# Approximate values from a learned model for materials that may not exist (not calculations)

[ML-r²SCAN+U] orthorhombic MnAs2PO9 (C222_1): estimated band gap = 0.86 eV
[ML-r2SCAN] orthorhombic Ir3Rh2Y2P4 (Fmmm): estimated band gap = 0.00 eV